AlAs0.5Sb0.5/In0.625Ga0.375As0.5625Sb0.4375 on GaP(001) by ML-HSE06+SOC (remark: this method failed a lab check) -> conduction band step from the first layer to the second layer -0.11 eV
interface of GaAs with In0.25Al0.75As0.875P0.125 grown on In0.625Al0.375As(001) by ML-HSE06+SOC (remark: this method failed a lab check) -> conduction band step from the first layer to the second layer 0.56 eV